At the ML-HSE06+SOC level, the Al<sub>0.5625</sub>Ga<sub>0.4375</sub>P/MgS heterojunction, coherently strained to (001)-oriented MgS (remark: this method failed a lab check) shows a valence band step from the second layer to the first layer of 1.99 eV. At the ML-r²SCAN with HSE06's shift level, amorphous Hf60Sc14Ti13Zr13 oxide (remark: a learned potential made the glass; this method failed a lab check) shows a predicted optical band gap E<sub>g</sub> from the Tauc plot of 4.43 eV. At the ML-r²SCAN+rVV10 with HSE06 band edges level, a selenium-on-cadmium antisite defect in cadmium(II) selenide [#181] (remark: further charges may be stable) shows a (-1/0) defect level above the top of the valence band of 1.18 eV. According to ML-r²SCAN with hybrid band edges, the PSbO<sub>5</sub>/1L-WSe<sub>2</sub> insulator-semiconductor interface (remark: a learned potential made the glass; this method failed a lab check) has a CBO (insulator relative to the semiconductor) of -0.40 eV. According to ML-r2SCAN meta-GGA, a neutral copper vacancy in Cu<sub>2</sub>CdSiTe<sub>2</sub>Se<sub>2</sub> [#5] (Cu-rich growth conditions) has a formation enthalpy of 0.08 eV. According to ML-r2SCAN meta-GGA, Ca<sub>4</sub>RhAg [#15] has a predicted band gap E<sub>g</sub> of 0.00 eV. According to ML-r²SCAN+rVV10, melt-quenched amorphous Cu<sub>8</sub>Ge<sub>31</sub>Sb<sub>40</sub>Te<sub>21</sub> (remark: a learned potential made the glass) has an elastic modulus of 37.3 GPa. At the ML-r²SCAN+rVV10 level, 1L-HfSe<sub>2</sub> in contact with ZrTe<sub>2</sub> shows a work of separation without relaxation of 0.24 J m⁻². According to ML-r²SCAN with HSE06 band edges, tungsten at the niobium position in Nb<sub>2</sub>MoO<sub>8</sub> [#1] (remark: further charges may be stable) has a (0/+1) defect level above the top of the valence band of 2.80 eV. At the ML-r2SCAN meta-GGA level, the (110) surface of Mg<sub>2</sub>AlAsN<sub>4</sub> [#31] shows a surface energy of 1.56 J m⁻². At the ML-r2SCAN meta-GGA level, the (001) surface of YMnOS [#129] (from the bulk band edges) shows a valence band maximum below the vacuum level of 4.75 eV. At the ML-HSE06 with spin-orbit coupling level, MgSnN2 [I-42d] shows a predicted band gap E<sub>g</sub> of 2.17 eV. At the ML-r2SCAN meta-GGA level, the (001) surface of In<sub>11</sub>Se<sub>16</sub> [#115] shows a work function φ of 4.91 eV. According to ML-r2SCAN meta-GGA, the (100) surface of La<sub>12</sub>Zr<sub>6</sub>Al [#204] has a work function φ of 2.78 eV. At the ML-r2SCAN meta-GGA level, the (100) surface of Fe3CoGa [Cm] shows a ΔE_O* (r2SCAN) of -0.70 eV. According to ML-RPBE, the (001) surface of scandium orthotantalate [#2] has an energy of adsorption of OH (GGA-RPBE) of 1.93 eV. At the ML-r2SCAN meta-GGA level, Li in Ta at 800 K shows a free energy of grain boundary segregation of -0.89 eV. According to ML-r²SCAN+rVV10 with HSE06 band edges, P-3m1 MgCl2(0001) on Fdd2 Au2O3(010), fit 2 has a valence band step from the substrate to the film of -2.10 eV. According to ML-r2SCAN meta-GGA, SrCd(CO<sub>3</sub>)<sub>2</sub> [#2] has a G of 27.9 GPa. According to ML-r²SCAN+rVV10, the (103) surface of Hf<sub>4</sub>TiNb<sub>3</sub>Al<sub>4</sub>B<sub>24</sub> [#123] has a work function φ of 4.41 eV. According to ML-r2SCAN meta-GGA, Li<sub>8</sub>GeO<sub>3</sub>N<sub>2</sub> [#119] has a static dielectric constant ε<sub>0</sub> of 10.0. At the ML-HSE06 hybrid DFT level, Lu<sub>7</sub>Sc<sub>8</sub>PdO<sub>16</sub> [#160] shows a predicted band gap E<sub>g</sub> of 0.00 eV. According to ML-RPBE, the (001) surface of Ta<sub>3</sub>Sb<sub>4</sub> [#139] has an adsorption energy of atomic carbon at the GGA-RPBE level of 3.05 eV. According to ML-r2SCAN meta-GGA, the (101) surface of Ag4Bi2O5 [Pnna] (from the bulk band edges) has a valence band maximum below the vacuum level of 5.07 eV. At the ML-r²SCAN+rVV10 with HSE06 band edges level, TaIr<sub>3</sub>(110)/Sr<sub>3</sub>Ti<sub>2</sub>O<sub>7</sub>(001) (remark: this method failed a lab check) shows a Schottky barrier Φ<sub>n</sub> of 0.06 eV. According to ML-r2SCAN meta-GGA, BaMo<sub>3</sub>Pb<sub>3</sub>O<sub>14</sub> [#3] has an average electron effective mass of 4.2 m_0. According to ML-r²SCAN+rVV10, the YN(100)/trigonal SiO<sub>2</sub>(10-10) interface (remark: this method failed a lab check) has a work of separation of 2.42 J m⁻². According to an ML model of a dielectric-dependent hybrid+SOC, the CaSnO<sub>3</sub>/BiScO<sub>3</sub> heterojunction, coherently strained to (001)-oriented NdScO<sub>3</sub> (remark: this method failed a lab check) has a conduction band step from the first layer to the second layer of 0.35 eV. At the ML-r²SCAN+rVV10 level, Be(0001) deposited on δ-MoN-structured MoN(10−10) (remark: this method failed a lab check) shows a work of separation of 2.56 J m⁻². According to ML-r2SCAN meta-GGA, amorphous Zr59La30Si11 oxide (remark: a learned potential made the glass) has a zero-frequency dielectric constant of 21.9. According to ML-r²SCAN+rVV10, melt-quenched amorphous Ti<sub>0.44</sub>Nb<sub>0.34</sub>Zr<sub>0.22</sub>O<sub>2.17</sub> (remark: a learned potential made the glass) has an elastic modulus of 107 GPa. At the ML-r²SCAN with HSE06 band edges level, vanadium at the calcium position in ordered Ba<sub>0.25</sub>Ca<sub>5.75</sub>SnO<sub>8</sub> [#65] (remark: further charges may be stable) shows a (0/+1) defect level above the top of the valence band of 3.59 eV.